Machine-learning estimates, not calculations

- strontium zinc oxide (001) [Pnma] covered by protactinium nitride (111) [Fm-3m]: ML-predicted r2SCAN+rVV10 (remark: this method failed a lab check: work of separation) work of separation 3.96 J/m2
- P-6m2 NbN(10-10) on Fm-3m RbBr(100): ML-predicted r2SCAN+rVV10 (remark: this method failed a lab check: work of separation) work of separation 0.35 J/m2
- manganese telluride (0001) [P63/mmc] covered by SrMg(110) [Pm-3m]: ML-predicted r2SCAN+rVV10 (remark: this method failed a lab check: work of separation) work of separation 1.11 J/m2
- barium titanate (100) [P4mm] covered by RbLuSe2(11-20) [R-3m]: ML-predicted r2SCAN+rVV10 work of separation 0.94 J/m2